{"compound": "β-(In0.125Ga0.875)2O3/β-(Al0.375Ga0.625)2O3 interface grown on β-AlIn0.25Ga0.75O3(−201)", "method": "an ML model of a dielectric-dependent hybrid + spin-orbit coupling", "remark": "this method failed a lab check", "electron barrier from the first layer into the second [eV]": 0.64}
{"compound": "BaLaTbO4 (001)", "space_group": "No. 19", "method": "ML-r2SCAN", "surface energy [J/m2]": 0.91}
{"compound": "a-SiO2/(Ti,U)O_x/a-HfO2 (Ti:U = 75:25 in the interlayer)", "method": "ML-r2SCAN", "remark": "a learned potential made the glass; this method failed a lab check; the HfO2 is largely crystalline", "threshold shift [V]": -0.181}
{"compound": "GaP(110) contacted by YPd3", "method": "ML-r2SCAN", "interface energy [J/m²]": 0.33}
{"compound": "amorphous Zn-doped TiO2 (18 cation % Zn)", "method": "ML-r²SCAN+rVV10", "remark": "a learned potential made the glass", "Young's modulus [GPa]": 119}
{"compound": "Ag2MgSnS4", "space_group": "I-4", "system": "Sn vacancy", "method": "ML-r²SCAN with HSE06 band edges", "remark": "further charges may be stable", "transition level above valence band (0/-1) [eV]": 1.43}
{"compound": "monolayer GeSe on Os(0001)", "method": "ML-r²SCAN+rVV10", "unrelaxed work of separation [J/m²]": 2.48}
{"compound": "Mg2NbSnHgF12 (10-1)", "space_group": "No. 2", "method": "ML-r²SCAN+rVV10", "ionization energy [eV]": 5.23}
{"compound": "Cu2Al2Te3S", "space_group": "No. 5", "method": "ML-r²SCAN+rVV10", "mean electron effective mass [m_e]": 0.29}
{"compound": "Sr3MgFe2(CO3)6", "space_group": "P-3m1", "method": "ML-r²SCAN+U", "shear modulus [GPa]": 31.8}
{"compound": "Ba3ZnSb2O9", "space_group": "No. 89", "system": "300 K", "method": "ML-r2SCAN", "isotopically pure lattice thermal conductivity [W/(m K)]": 2.27}
{"compound": "AlGaN2(10-10) contacted by ZrVSi", "method": "ML-r²SCAN with HSE06 band edges", "remark": "this method failed a lab check", "electron barrier [eV]": 1.68}
{"compound": "Y11OsF36", "space_group": "No. 1", "system": "fluorine vacancy (VF)", "method": "ML-r²SCAN with HSE06 band edges", "remark": "further charges may be stable", "transition level above valence band (0/-1) [eV]": 3.76}
{"compound": "amorphous Nb65Sc18Al17 oxynitride with 42% N", "method": "ML-r²SCAN+rVV10", "remark": "a learned potential made the glass", "Young's modulus [GPa]": 137}
{"compound": "C2H5N2Cl", "space_group": "No. 36", "method": "ML-r²SCAN+rVV10", "mean electron effective mass [m_e]": 3.1}
{"compound": "NaIn11S11 (110)", "space_group": "No. 55", "method": "ML-r²SCAN+rVV10", "ionization energy [eV]": 5.08}